Rough figures, taken from calculations and perturbed at random

## SiC in P63mc, migration of interstitial Ga, 4H, charge +3
approximate r2SCAN results
energy barrier for diffusion (excluding formation) (within the (0 0 1) plane): 1.95 eV

## diamond-cubic Ge in Fd-3m, single H interstitial adjacent to a single O interstitial
approximate HSE06 results
remark: at or just beyond a band edge in HSE06
ε(+1/-1) − E_V: 1.19 eV